Estimated by a model fitted to DFT

Calculations on Fm-3m Th(100) on P-31m Ta2N(11-2-1) with ML-predicted r2SCAN+rVV10 yield a work of separation of 2.97 J/m2. Calculations on a film of bcc Na(100) on cubic MgPd(110) with ML-predicted r2SCAN+rVV10 yield a work of separation of 1.02 J/m2. Calculations on P-62m Pt2Ge(10-10) on P4132 Ta3Al2C(100) with ML-predicted r2SCAN+rVV10 yield a work of separation of 4.73 J/m2. With ML-predicted r2SCAN+rVV10, we obtain for a film of rhombohedral Sb(01-15) on bcc Mo(100) a work of separation of 3.24 J/m2. Calculations on a film of fcc Pb(111) on cubic ScS(100) with ML-predicted r2SCAN+rVV10 yield a work of separation of 0.7 J/m2. With ML-predicted r2SCAN+rVV10, we obtain for Pmmn CuTe(001) on Pnma IrSi(011) a work of separation of 0.66 J/m2. Calculations on Fd-3m ZrMo2(110) on Fm-3m KF(100) with ML-predicted r2SCAN+rVV10 (remark: this method failed a lab check: work of separation) yield a work of separation of 0.68 J/m2. With ML-predicted r2SCAN+rVV10, we obtain for Pm-3m TiTc(100) on Pm-3m Sc3InN(100) a work of separation of 4.95 J/m2. With ML-predicted r2SCAN+rVV10, we obtain for a film of fcc Pt(111) on trigonal SnS2(0001) (remark: this method failed a lab check: work of separation) a work of separation of 1.13 J/m2. With ML-predicted r2SCAN+rVV10, we obtain for a film of tetragonal MnIr(110) on monoclinic Zn2V2O7(111) (remark: this method failed a lab check: work of separation) a work of separation of 2.07 J/m2. Calculations on a film of hexagonal YGa2(0001) on tetragonal PbF4(001) with ML-predicted r2SCAN+rVV10 (remark: this method failed a lab check: work of separation) yield a work of separation of 9.33 J/m2. Calculations on a film of rock-salt NdSb(100) on cubic TmAu(100) with ML-predicted r2SCAN+rVV10 yield a work of separation of 1.62 J/m2. With ML-predicted r2SCAN+rVV10, we obtain for C2/m NbAs2(10-1) on Im-3m K(110) a work of separation of 1.26 J/m2. With ML-predicted r2SCAN+rVV10, we obtain for a film of rhombohedral PdCoO2(01-12) on cubic RbBr(110) (remark: this method failed a lab check: work of separation) a work of separation of 0.45 J/m2. With ML-predicted r2SCAN+rVV10, we obtain for a film of tetragonal NbP(001) on trigonal SrMg2Bi2(10-11) (remark: this method failed a lab check: work of separation) a work of separation of 1.86 J/m2. With ML-predicted r2SCAN+rVV10, we obtain for a film of cubic ZnSe(110) on tetragonal InGaP2(100) [zincblende (110)] a work of separation of 1.42 J/m2. With ML-predicted r2SCAN+rVV10, we obtain for a film of cubic ZrC(100) on η′-Cu6Sn5(001) a work of separation of 2 J/m2. Calculations on a film of tetragonal WB(001) on hexagonal Zn(0001) with ML-predicted r2SCAN+rVV10 yield a work of separation of 2.41 J/m2. With ML-predicted r2SCAN+rVV10, we obtain for a film of bcc Mo(110) on trigonal SrMg2N2(0001) (remark: this method failed a lab check: work of separation) a work of separation of 1.93 J/m2. Calculations on Ir(001) in contact with KTaO3(110) with ML-predicted r2SCAN+rVV10 (remark: this method failed a lab check: a work of adhesion's change between two substrates) yield a work of separation of 1.35 J/m2. With ML-predicted r2SCAN+rVV10, we obtain for Cmcm Pd3Te2(010) on Fm-3m ScAs(100) a work of separation of 1.55 J/m2. With ML-predicted r2SCAN+rVV10, we obtain for a film of tetragonal FePd(001) on spinel Co3O4(100) (remark: this method failed a lab check: work of separation) a work of separation of 4.48 J/m2. With ML-predicted r2SCAN+rVV10, we obtain for a film of bcc Cs(111) on trigonal Sc2C(10-10) a work of separation of 0.5 J/m2. Calculations on Pm-3m RuAl(110) on Im-3m Li(100) with ML-predicted r2SCAN+rVV10 yield a work of separation of 2.19 J/m2.